A fitted model's guesses for real and hypothetical materials (not calculations).

formula, symmetry, case, functional, result
Al4CuSb8Pt3, Cc, -, ML-DFT (r2SCAN), average linear thermal expansion coefficient at 300 K 7.4 ppm/K
zincblende SnGe, -, (100) surface plane, ML-DFT (r2SCAN), r2SCAN-calculated fluorine adsorption energy ΔE_F -1.05 eV